Machine-learning estimates, not calculations

| formula | theory | remark | ideal work of separation [J m⁻²] |
|---|---|---|---|
| P6/mmm MgB2(0001) on C2/m CoGe(001) | surrogate r2SCAN+rVV10 | - | 4.09 |
| F-43m ZnSe(110) on Fm-3m NaCl(110) | surrogate r2SCAN+rVV10 | - | 0.67 |
| brownmillerite Ba2In2O5 (100) on orthorhombic CaNb2O4 (100) | surrogate r2SCAN+rVV10 | - | 3.09 |
| N-terminated δ-MoN-structured MoN (11−20) with an Y (0001) overlayer | surrogate r2SCAN+rVV10 | this method has passed no lab check, and failed one on pairs that react | 3.65 |
| cubic Laves phase PrPt2 (111) on cubic LaSn3 (110) | surrogate r2SCAN+rVV10 | - | 2.58 |
| Pm-3m TbHg(100) on I41/a BaMoO4(001) | surrogate r2SCAN+rVV10 | this method failed a lab check: work of separation | 1.72 |
| η′-Cu6Sn5 (110) on hexagonal Zr (10-11) | surrogate r2SCAN+rVV10 | - | 3.13 |
| L10 NbIr (101) on PuBr3-type DyCl3 (001) | surrogate r2SCAN+rVV10 | this method failed a lab check: work of separation | 1 |
| rock salt-structured CaO (110) with a K (110) overlayer | surrogate r2SCAN+rVV10 | this method failed a lab check: a work of adhesion's change between two substrates | 0.63 |
| P21/c HfO2(111) on Pnma YCuS2(100) | surrogate r2SCAN+rVV10 | - | 1.09 |
| fluorite-type PtIn2 (111) on monoclinic Te2O5 (100) | surrogate r2SCAN+rVV10 | this method failed a lab check: work of separation | 1.91 |
| I4/mmm MoSi2(101) on Fm-3m AcH2(111) | surrogate r2SCAN+rVV10 | - | 1.84 |
| B27-TiB (001) on rhombohedral KLaS2 (0001) | surrogate r2SCAN+rVV10 | this method failed a lab check: work of separation | 0.43 |
| tetragonal FePt (101) on trigonal Ge2As2Te5 (0001) | surrogate r2SCAN+rVV10 | this method failed a lab check: work of separation | 1.36 |
| tetragonal Nb4O5 (100) on cubic ZrN (100) | surrogate r2SCAN+rVV10 | - | 3.2 |
| A-type Nd2O3 (01-11) on monoclinic ScTaO4 (010) | surrogate r2SCAN+rVV10 | - | 1.37 |
| hexagonal Cd (0001) on orthorhombic GdAlO3 (110) | surrogate r2SCAN+rVV10 | this method failed a lab check: work of separation | 0.46 |
| c-BN (111)A on rhombohedral IrF3 (0001) | surrogate r2SCAN+rVV10 | - | 3.36 |
| cubic Ir (100) on tetragonal CdZnTe2 (100) [zincblende (110)] | surrogate r2SCAN+rVV10 | this method failed a lab check: work of separation | 2.3 |
| Pbca PdSe2(001) on Pna21 CdP2(100) | surrogate r2SCAN+rVV10 | - | 0.47 |
| P63/mcm Hf5Al3N(0001) on R-3m TlBiS2(0001) | surrogate r2SCAN+rVV10 | this method failed a lab check: work of separation | 1.97 |
| cubic NbC (100) on monoclinic TaAs2 (20-1) | surrogate r2SCAN+rVV10 | - | 1.41 |
| B2 YAg (100) on cubic SrPd2 (110) | surrogate r2SCAN+rVV10 | - | 3.01 |
| α2-Ti3Al (0001) on fluorite ThO2 (110) | surrogate r2SCAN+rVV10 | this method failed a lab check: work of separation | 1.62 |